M-LiTa$_3$O$_8$, fluorine substituting for oxygen, growth conditions most conducive to defect formation by ML-r2SCAN with HSE06 band edges (remark: further charges may be stable) -> defect formation energy E^f for a mid-gap Fermi level -1.29 eV